Crystal	Theory	Result
film of AlGaN2 (010) [Pmc21] [wurtzite (10-10)] on BaO2 (110) [I4/mmm]	ML-r2SCAN+rVV10 with HSE06 band edges	Ev(AlGaN2) - Ev(BaO2) 0.57 eV
film of MgV2O6 (001) [C2/m] on BiNbO4 (010) [Pnna]	ML-r2SCAN+rVV10 with HSE06 band edges	Ev(MgV2O6) - Ev(BiNbO4) -1.06 eV
F-43m SiGe(110) on C2/c BiVO4(110)	ML-r2SCAN+rVV10 with HSE06 band edges	Ev(SiGe) - Ev(BiVO4) 2.56 eV
F-43m InSb(110) on Ia-3 Sc2O3(110)	ML-r2SCAN+rVV10 with HSE06 band edges	Ev(InSb) - Ev(Sc2O3) 2.89 eV
Immm RbO(011) on F-43m CdS(100)	ML-r2SCAN+rVV10 with HSE06 band edges	Ev(RbO) - Ev(CdS) 1.29 eV
film of InP (110) [F-43m] on Cu3TaTe4 (100) [P-43m]	ML-r2SCAN+rVV10 with HSE06 band edges	Ev(InP) - Ev(Cu3TaTe4) -0.33 eV
film of BaZnF4 (010) [Cmc21] on CaF2 (111) [Fm-3m]	ML-r2SCAN+rVV10 with HSE06 band edges	Ev(BaZnF4) - Ev(CaF2) 0.41 eV
F-43m ZnTe(100) on P63/mmc LiNbO2(0001)	ML-r2SCAN+rVV10 with HSE06 band edges	Ev(ZnTe) - Ev(LiNbO2) -0.84 eV
film of Si3Ge (210) [P-4m2] [diamond structure (310)] on In4Sn3O12 (001) [P-1]	ML-r2SCAN+rVV10 with HSE06 band edges	Ev(Si3Ge) - Ev(In4Sn3O12) 3.10 eV
film of MnTe (0001) [P63/mmc] on InGaO3 (0001) [P63/mmc]	ML-r2SCAN+rVV10 with HSE06 band edges	Ev(MnTe) - Ev(InGaO3) 3.00 eV
film of Ba4Sb2O (101) [I4/mmm] on Ge (111) [Fd-3m]	ML-r2SCAN+rVV10 with HSE06 band edges	Ev(Ba4Sb2O) - Ev(Ge) -0.45 eV
C2/c Bi2Se3O10(100) on I41/a BaWO4(001)	ML-r2SCAN+rVV10 with HSE06 band edges	Ev(Bi2Se3O10) - Ev(BaWO4) -0.17 eV